N26H22O10 (P-1)
functional: ML-r2SCAN+rVV10
estimated E_g: 2.87 eV